Machine-learning estimates, not calculations

According to ML-r2SCAN+rVV10, Ta2AlC(0001) (P63/mmc) on top of Y5Si3(0001) (P63/mcm) has a work of interfacial separation of 3.7 J/m2. At the ML-r2SCAN+rVV10 level, TiAl(101) (P4/mmm) on top of Cs(110) (Im-3m) shows a work of interfacial separation of 0.74 J/m2. According to ML-r2SCAN+rVV10, Pnma Pt3Ge2(001) on Im-3m V(111) has a work of interfacial separation of 4.11 J/m2. At the ML-r2SCAN+rVV10 level, TiSe2(0001) (P-3m1) on top of Zr(10-11) (P63/mmc) shows a work of interfacial separation of 2.82 J/m2. According to ML-r2SCAN+rVV10, ZrTe(10-11) (P-6m2) on top of TiSb2(110) (I4/mcm) has a work of interfacial separation of 1.91 J/m2. According to ML-r2SCAN+rVV10, PmPo(100) (Fm-3m) on top of MgO2H2(0001) (P-3m1) (remark: this method failed a lab check: work of separation) has a work of interfacial separation of 0.37 J/m2. According to ML-r2SCAN+rVV10, Fm-3m Co2MnSi(211) on P63/mmc K3As(0001) (remark: this method failed a lab check: work of separation) has a work of interfacial separation of 0.9 J/m2. At the ML-r2SCAN+rVV10 level, I4/mcm Cr5B3(101) on Fd-3m Fe3O4(110) shows a work of interfacial separation of 3.81 J/m2.